Compound & Space group & Functional & Remark & Result \\
\hline
junction between Hg$_{0.3125}$Cd$_{0.6875}$S and In$_{0.5625}$Al$_{0.4375}$As, strained to InP (001) & - & ML-HSE06+SOC & this method failed a lab check & conduction-band edge of In$_{0.5625}$Al$_{0.4375}$As above that of Hg$_{0.3125}$Cd$_{0.6875}$S 0.70 eV \\
Li2Ga2SiSe6 & Fdd2 & ML-DD-r2SCANH with spin-orbit coupling & - & predicted E$_g$ 3.64 eV \\